amorphous Si75La19Zn6 oxide by ML-r2SCAN+rVV10 (remark: a learned potential made the glass) => formation energy -3.08 eV/atom
Te₃₉S₃₁Ti₃₀ glass by ML-r2SCAN+rVV10 (remark: a learned potential made the glass) => formation energy -0.76 eV/atom
amorphous Cu88Ti12 oxide by ML-r2SCAN+rVV10 (remark: a learned potential made the glass) => formation energy -1.43 eV/atom
Ga₅₅Y₂₅N₂₀ glass (3.450 g/cm3) by ML-r2SCAN+rVV10 (remark: a learned potential made the glass) => formation energy -0.34 eV/atom